Surrogate-model predictions

| Formula | Functional | Remark | Work of separation [J/m²] |
|---|---|---|---|
| Nb$_{2}$AlC(0001) on top of RbLaO$_{2}$(0001) | ML-r2SCAN+rVV10 | this method failed a lab check: work of separation | 0.35 |
| Si$_{2}$N$_{2}$O(100) on top of La$_{4}$Ti$_{3}$O$_{12}$(0001) | ML-r2SCAN+rVV10 | - | 1.18 |
| ZrW$_{2}$(110) on top of LaCuO$_{3}$(10$\bar{1}$4) | ML-r2SCAN+rVV10 | - | 5.58 |
| Cmcm Pd3Te2(110) on P63/mmc Ti2GaN(0001) | ML-r2SCAN+rVV10 | - | 4.1 |
| YScO$_{3}$(100) on top of Gd$_{2}$O$_{3}$(110) | ML-r2SCAN+rVV10 | - | 1.89 |
| BP(110) on top of SrAl$_{4}$O$_{7}$(001) | ML-r2SCAN+rVV10 | - | 1.38 |
| KPrS$_{2}$(0001) on top of Ge(111) | ML-r2SCAN+rVV10 | - | 0.36 |
| Cu$_{3}$NbSe$_{4}$(100) on top of LiF(100) | ML-r2SCAN+rVV10 | - | 0.44 |
| K$_{2}$O(111) on top of MgBr$_{2}$(0001) | ML-r2SCAN+rVV10 | - | 0.19 |
| P4132 Mo3Al2C(100) on I-42d CuInSe2(110) | ML-r2SCAN+rVV10 | this method failed a lab check: work of separation | 1.87 |
| Pnnm CrB4(001) on Pnma PbBr2(001) | ML-r2SCAN+rVV10 | this method failed a lab check: work of separation | 0.79 |
| P42/mnm RuO2(100) on P6222 CrSi2(10-10) | ML-r2SCAN+rVV10 | this method failed a lab check: work of separation | 4.05 |
| Ni$_{3}$Si(111) on top of MgI$_{2}$(0001) | ML-r2SCAN+rVV10 | this method failed a lab check: work of separation | 0.4 |
| Pm-3m TmAu(111) on Cmce Ga(001) | ML-r2SCAN+rVV10 | - | 2.29 |
| Ar(100) on top of rhombohedral Ga$_{2}$O$_{3}$(0001) | ML-r2SCAN+rVV10 | - | 0.2 |
| I4/mmm MoSi2(110) on Fd-3m Si(110) | ML-r2SCAN+rVV10 | this method failed a lab check: work of separation | 2.58 |
| RuO$_{2}$(110) on top of Ni$_{3}$Si(110) | ML-r2SCAN+rVV10 | - | 2.71 |
| Pnma ZrPtGe(100) on I41/a BaWO4(001) | ML-r2SCAN+rVV10 | this method failed a lab check: work of separation | 1.65 |
| NbB$_{2}$(0001) on top of Ti$_{5}$Al$_{2}$C$_{3}$(0001) | ML-r2SCAN+rVV10 | - | 7.45 |
| Pm-3m ScPd3(110) on Im-3m Ta(100) | ML-r2SCAN+rVV10 | - | 4.39 |
| PdGa(100) on top of RhSi(111) | ML-r2SCAN+rVV10 | - | 2.88 |
| Tc(0001) on top of LaBO$_{3}$(100) | ML-r2SCAN+rVV10 | this method failed a lab check: work of separation | 1.45 |
| Fm-3m TaC(100) on P63/mmc Dy(10-10) | ML-r2SCAN+rVV10 | - | 2.61 |
| ZrRu(110) on top of PrH$_{2}$(111) | ML-r2SCAN+rVV10 | - | 2.31 |